* Ba3MgZn4Cr2S11 (P3m1): ML-r²SCAN+rVV10 electron effective mass m* 3.4 m₀
* K2MnW3O12 (R-3m): ML-r²SCAN+U electron effective mass m* 1.17 m₀
* MgI₂·6H₂O (C2/m): ML-r²SCAN+rVV10 electron effective mass m* 0.39 m₀
* Sm₂BeAg₂PtSe₆ (P2₁/c): ML-r²SCAN+rVV10 electron effective mass m* 0.78 m₀
* Ca₅Th₃Al₆Pd₂O₂₂ (P2₁/m): ML-r²SCAN+U electron effective mass m* 6.5 m₀
* CaMg₆MnO₈ (Pmm2): ML-r²SCAN+U electron effective mass m* 0.38 m₀
* BaAgNiF6 (C2): ML-r²SCAN+U+rVV10 electron effective mass m* 13.8 m₀
* CsK₂AcGeS₅ (P-1): ML-r²SCAN+rVV10 electron effective mass m* 1.08 m₀
* Rb₄YNp₃O₁₂ (I4/mmm): ML-r²SCAN+U electron effective mass m* 3.9 m₀
* ordered K₀.₁₂₅Na₀.₈₇₅GdTe₂ (Fm-3): ML-r²SCAN+rVV10 electron effective mass m* 0.89 m₀
* La₃GdO₄Cl₄ (Pmm2): ML-r²SCAN electron effective mass m* 4.6 m₀
* Cr(CCl₃)₂F₃ (C2/m): ML-r²SCAN+U+rVV10 electron effective mass m* 13.1 m₀
* Cd₂GaAsS₂ (Cmc2₁): ML-r²SCAN+rVV10 electron effective mass m* 0.124 m₀
* ZnCu₂Ni₃O₆ (Pnnm): ML-r²SCAN electron effective mass m* 3.9 m₀
* K₂NaInCl₆ (P2₁/c): ML-r²SCAN+rVV10 electron effective mass m* 0.78 m₀
* Fr₃I₂Cl (P-3m1): ML-r²SCAN+rVV10 electron effective mass m* 0.34 m₀
* B₄₀H₂₆BrN₆Cl₃ (P-1): ML-r²SCAN+rVV10 electron effective mass m* 8.0 m₀
* Cs4Si3Te4Se3 (P-1): ML-r²SCAN+rVV10 electron effective mass m* 1.55 m₀
* C8H12NNaAg10 (P-1): ML-r²SCAN+rVV10 electron effective mass m* 0.59 m₀
* SrYAgTe₂S (Cmcm): ML-r²SCAN+rVV10 electron effective mass m* 0.56 m₀
* AcCaIO6 (P312): ML-r²SCAN electron effective mass m* 0.64 m₀
* Li₃Ce₃US₈ (R-3m): ML-r²SCAN+rVV10 electron effective mass m* 5.4 m₀
* magnesium arsenate (Mg₃(AsO₄)₂) (Cmce): ML-r²SCAN+U electron effective mass m* 0.41 m₀
* RbCO₂N₅ (Cc): ML-r²SCAN electron effective mass m* 18.3 m₀